Estimates, from a fitted model

For each compound: ML-estimated coefficient of thermal conductivity [W/(cm K)]; ML-estimated bulk modulus [GPa]
BiCoSe, 0.0274 90
InSe2, 0.0146 32
Hf9MnO20, 0.0436 200
Ba1.704Eu0.02H2.447Cl, 0.0195 29
Nb0.94Rh0.06, 0.301 180
Cr2RhTa, 0.111 220
BaCu2S4Sr (I222), 0.0096 53
Bi0.4Fe1.6O3, 0.0398 140
FORh, 0.111 150
TbMnN3, 0.059 160
F8PdSr2, 0.0137 51
Ge2O7Sm2, 0.0256 140
O3PrY, 0.0238 150
Ca2.958Mn0.003Fe0.099Sn0.1552Al1.7848Si3O12, 0.054 170
Zr0.9Sc0.1O1.97, 0.0343 180
RhSbTi, 0.143 140
Nd0.9La0.1Sb, 0.0409 61
Zn0.75Be0.25Te (F-43m), 0.069 54
ZnAgSb, 0.189 64
Ba4Eu4Zn3TiO15 (P63mc), 0.0221 110
As2CdHf, 0.0284 80
RbBiTe2, 0.0068 28
Cl2Mn3O10Se4, 0.0194 41
Zr1.12Bi0.009Sb0.891Ir0.98, 0.085 160
LiO6Ti2Y, 0.0265 150
F3NaTl2 (Pnma), 0.0071 28
H4Na2O4S, 0.0147 25
Ga3PtSb4, 0.0449 74
Cr5O12Sm3, 0.0465 190
Bi2Cl3I6Rb3, 0.00236 14
Ba2O6SmTe, 0.0236 140
Sc2FeSe4, 0.0255 66